Co2AuSe4 in No. 227
functional: ML-r²SCAN
interband contribution to ε2 at 3 eV: 11.2

Ca4V2O9 in No. 2, at 300 K
functional: ML-r2SCAN+U
lattice thermal conductivity (kL): 1.66 W/(m K)

Ba16Bi7Te(0001) surface in No. 156
functional: ML-r²SCAN
direction-averaged surface stress (tensile positive): 0.12 N/m

RbBrCl4 in No. 15
functional: ML-r2SCAN+rVV10 shifted to the HSE06 gap
refractive index at 589 nm: 2.04